Surrogate-model predictions for known or invented materials (not calculations):

1. CsZnN$_{2}$H$_{3}$ (Pnma): ML-r2SCAN meta-GGA static dielectric constant κ 9
2. Ba3Bi(BO3)3 (R-3): ML-r2SCAN meta-GGA static dielectric constant κ 17